Estimates, from a fitted model

Columns: ML-estimated E_g [eV]; ML-estimated bulk modulus B [GPa]
KRb2NbO4 is 4.9 33.7
Lu0.97Er0.03CoO3 is 1.4 216
Bi4BrN3O4 is 1.9 67
BaNd5NiO17V3 is 2.4 114
NdF0.92I1.5Br0.5 is 3.8 25.8
Bi0.13O0.87 is 2.3 20.2
GdVSnO6 is 3.1 134
RbLuS1.5Se0.5 is 3.6 47.4
CrEu2Ge2OS6 is 2.0 52
Sn0.7Pb0.3Se2 is 0.9 36.2
HoPSe4 is 1.9 35.3
Cu0.51Zn0.49Sc2Se4 is 1.1 70
Hg0.7Mn0.3Se is 1.0 47.7
Cs4Hg0.2Li0.8Se4HO0.5 is 1.6 14.8
Ca2FeNbO6 is 2.0 166
CsErZn0.96Ba0.04O3 is 4.5 80